These calculated values have been blurred a little, so none is exact.

Within the approximate DFT-HSE06 approximation, the complex binding energy (neutral defects, energy released on pairing) for the (Mg$_{\mathrm{Cu}}$ + Mg$_{\mathrm{Cu}}$) complex in cuprite (Cu$_{2}$O) (remark: the host may rearrange around Mg_Cu–Mg_Cu(0)) takes the value about 1.7 eV.
For a system consisting of the (Ti$_{\mathrm{Mg}}$ + V$_{\mathrm{O}}$) complex in rock-salt MgO, the approximate DFT-HSE06 donor ionization energy (+1/0) is about 1.3 eV.
Estimated ΔE$_{seg}$ (In$_{0.25}$Ga$_{0.75}$As bulk → interface) for B in place of Ga or In at the interface of In0.25Ga0.75As on GaAs(001) (1.56×10¹⁴ per cm²) (approximate DFT-r2SCAN): about 0.02 eV.
Method: approximate r2SCAN+rVV10 with HSE06 band edges; property: band offset CBM(film) − CBM(substrate); structure: hexagonal ZnS(10$\bar{1}$0) [4H polytype]/AlInP$_{2}$(100) [zincblende (110)]; value: about 0.94 eV.
At the approximate DFT-HSE06 level, the complex binding energy ((Si$_{\mathrm{Ga}}$–V$_{\mathrm{O}}$)$^{+3}$ from Si$_{\mathrm{Ga}}^{+1}$ + V$_{\mathrm{O}}^{+2}$, energy released on pairing) for Si on Ga's site next to a vacancy of O in beta-Ga2O3 (C2/m) (remark: Si_Ga–v_O(+3) has rearranged away from the named sites) is about -0.7 eV.
We consider interstitial bromine diffusion in Cu$_{2}$O (No. 224, cuprite, +1 charge state) (remark: The lowest form's or the saddle's largest moves, in the smaller cell and then in HSE06, add up to over 0.8 Å, so HSE06's value is less sure; At the lowest form the closed shell isn't the lowest electronic state; In r2SCAN, at the lowest form, the triplet lies only +0.01 eV from the closed shell before it relaxes, and no path was calculated in it), for which the approximate DFT-r2SCAN migration barrier in all three dimensions is 0.1 eV.
Density functional theory with approximate DFT-r2SCAN puts the lowest energy found at a separation of 5.45 Å relative to the nearest-neighbor pair (charge state 0) for the (B$_{\mathrm{Si}}$ + N$_{\mathrm{Si}}$) complex in diamond cubic Si (No. 227) at 0.5 eV.
Approximate r2SCAN+rVV10 with HSE06 band edges puts the band offset CBM(top layer) − CBM(bottom layer) for the 2D heterostructure MoSTe/ZrSe$_{2}$ (remark: unreliable, as it has next to no gap) at about 0.89 eV.
For substitutional Tl on Ge or Si sites at the Ge/Si(111) interface (1.95×10¹⁴ per cm²), we find the approximate DFT-HSE06 energy change on moving the impurity from bulk silicon to the interface to be about -0.30 eV.
Note on interstitial beryllium diffusion in Ga$_{2}$O$_{3}$ (No. 12, β-phase, +2 charge state): upper limit of the migration energy within the (2 0 $\bar{1}$) plane with approximate DFT-r2SCAN is about 1.14 eV.
The approximate DFT-r2SCAN prediction for the lowest energy found at a separation of 4.02 Å relative to the nearest-neighbor pair (charge state 0) of the (Al$_{\mathrm{Hf}}$ + F$_{\mathrm{O}}$) complex in ferroelectric orthorhombic HfO$_{2}$ is about 0.5 eV.
Question: For the 2D heterostructure PbI$_{2}$/BiBrTe (remark: this method failed a lab check: barrier for holes), what is the band offset VBM(bottom layer) − VBM(top layer) in approximate r2SCAN+rVV10 with HSE06 band edges? Answer: 0.74 eV.
Within approximate DFT-r2SCAN, the partitioning energy (bulk In$_{0.25}$Ga$_{0.75}$N minus bulk GaN) for Cu as an interstitial at the interface of In0.25Ga0.75N on GaN(0001) (2.85×10¹⁴ per cm²) comes to -0.56 eV.
In approximate r2SCAN (VASP, relaxed, spin orbit: False), the change in n-type Schottky barrier height associated with Si-site Sb at the junction of amorphous Ti$_{0.50}$(Si,Ge)0.50 with Si$_{0.5}$Ge$_{0.5}$ (sample no. 2, layer 5, site no. 1, local environment: 2 Ge, 2 Si) is about -0.6 eV.
